formula  theory  density ρ [g/cm³]
amorphous La52Si34Al14 oxide  an ML model of a learned potential  4.73
amorphous silicon scandium oxide (Si<sub>0.85</sub>Sc<sub>0.15</sub>O<sub>1.925</sub>)  an ML model of a learned potential  2.33
amorphous La42Ta42Al16 oxide  an ML model of a learned potential  6.09
amorphous Si16Sb8S62Te14  an ML model of a learned potential  2.85